Estimates, from a fitted model

Columns: ML-estimated bandgap [eV]; ML-estimated high-frequency dielectric constant; ML-estimated Debye temperature [K]; ML-estimated Young's modulus E [GPa]; ML-estimated modulus of compression [GPa]
Cs₂KYBr₆ | 5.38, 2.79, 140, 19.1, 14
Li0.9H0.1NiN | 1.06, 6.7, 430, 118, 80
Na2In2MoSe6 | 1.87, 5.8, 160, 28.5, 23
AgPN2 | 3.47, 5.1, 510, 221, 180
Cs₃Er₁.₅₈Sb₀.₄₂Br₉ | 3.54, 3.21, 130, 20.2, 14
SmVO₂ | 0.78, 5.8, 390, 173, 140
Na0.08Zn0.92O | 3.18, 3.58, 410, 103, 130
TaTeH₆C₂Br₅ | 1.65, 4.14, 140, 15.2, 11
Cs₀.₀₃Rb₀.₉₇NaO | 3.05, 2.97, 260, 39.3, 35
Ge₀.₁₆Pb₀.₈₄Se | 0.27, 20.4, 170, 60, 48
TiAg₂H₂O₄ | 2.86, 4.18, 240, 41.5, 59
Ga₀.₂Sb₁.₈O₀.₁₅ | 0.36, 22.9, 190, 53, 41
Zr₀.₀₄B₀.₉₆N | 4.83, 4.07, 980, 268, 130
orthorhombic Ge₀.₄Sn₀.₆S (space group Pnma) | 1.30, 11.9, 230, 48.4, 39
Fe₀.₉₂Cr₁.₉Ga₀.₁S₄ | 1.00, 11.4, 380, 97, 90
Ar₀.₈Cl₀.₂ | 6.93, 2.74, 130, 9.2, 6.9
Ba₂V₃Te₉H | 0.23, 10.4, 150, 33.2, 29
CeOSbN₂ | 1.99, 7.6, 350, 130, 100
tetragonal Na₃Mo₀.₃W₀.₇ClO₄ (space group P4/nmm) | 4.62, 2.60, 290, 45.7, 35
NaGeP₀.₇Sb₀.₃ | 0.95, 9.9, 300, 54, 38
Dy₁.₈Y₀.₂Ti₂O₇ | 3.61, 5.0, 530, 259, 200
LiPr₂OsO₆ | 1.36, 5.1, 390, 145, 130
KCdP | 1.05, 7.9, 260, 54, 35
RbCd₄Ga₅Se₃.₆O₈.₄ | 2.56, 4.11, 260, 67, 64